compound  space group  case  method  E_mig [eV]
Rb2B3C22  Cmmm  C migration by the vacancy mechanism, path: the easiest  ML-r2SCAN on a learned potential's paths  1.68
Hf7AlN8  Fm-3m  N diffusion via vacancies, path: the easiest  ML-r2SCAN on a learned potential's paths  3.03
ordered Ga0.5In0.5P  I-42d  In_i migration, ion charge: 3, path: the easiest  ML-HSE06 on a learned potential's paths  0.82
Y5Ge2Te2  Cmce  Y diffusion via vacancies, path: the easiest  ML-r2SCAN on a learned potential's paths  1.37
CuZnS2O8  P2_1/c  Zn diffusion via vacancies, ion charge: 1, path: the easiest  ML-HSE06 on a learned potential's paths  1.27
CPN3  P3  C_i migration, path: the easiest  ML-r2SCAN+rVV10 on a learned potential's paths  0.90
Sc2Te3  R-3m  Sc diffusion via vacancies, ion charge: 3, path: the easiest  ML-HSE06 on a learned potential's paths  1.27
Ga5As3Se3  Cm  Se_i migration, path: the easiest  ML-HSE06 on a learned potential's paths  0.61
Sc2S3  Fddd  S diffusion via vacancies, ion charge: -2, path: the easiest  ML-HSE06 on a learned potential's paths  1.66
In6SbS4  Cmcm  S_i migration, path: the easiest  ML-r2SCAN on a learned potential's paths  0.79
NbBa5N5  Pbcm  Ba_i migration, ion charge: 2, path: the easiest  ML-HSE06 on a learned potential's paths  0.32
NbTmCa2O6  Imm2  O diffusion via vacancies, ion charge: -2, path: the easiest  ML-HSE06 on a learned potential's paths  0.64
Sn2La12CaS15  P-1  La diffusion via vacancies, ion charge: 2, path: the easiest  ML-r2SCAN+rVV10 on a learned potential's paths  1.98
ScS2  I4/mcm  Sc diffusion via vacancies, ion charge: 2, path: the easiest  ML-HSE06 on a learned potential's paths  1.19
Os2Mg2O7  I4_122  O diffusion via vacancies, ion charge: -2, path: the easiest  ML-r2SCAN on a learned potential's paths  1.07
ZnAgCaAs2  P3m1  Ag_i migration, path: the easiest  ML-r2SCAN+rVV10 on a learned potential's paths  0.24
Zn2LiBO4  Pmn2_1  Zn diffusion via vacancies, ion charge: 2, path: the easiest  ML-r2SCAN on a learned potential's paths  0.79
AlCdSbTe  Pmn2_1  Al_i migration, ion charge: 1, path: the easiest  ML-HSE06 on a learned potential's paths  0.67
MgZrZn  P4mm  Zn migration by the interstitial mechanism, path: the easiest  ML-r2SCAN on a learned potential's paths  0.23
SmKF10In2  P2_1/m  K_i migration, ion charge: 1, path: the easiest  ML-r2SCAN on a learned potential's paths  0.68
Na10O3Cl4  R3m  Na migration by the interstitial mechanism, charge: 2, path: the easiest  ML-r2SCAN on a learned potential's paths  0.50
LiInS2  I-42d  Li migration by the vacancy mechanism, charge: 1, path: the easiest  ML-r2SCAN on a learned potential's paths  0.84
AcCrO4Br  P3221  O migration by the vacancy mechanism, charge: -2, path: the easiest  ML-r2SCAN on a learned potential's paths  0.57
SmLa3O6  Ia-3  La diffusion via vacancies, ion charge: 3, path: the easiest  ML-HSE06 on a learned potential's paths  2.03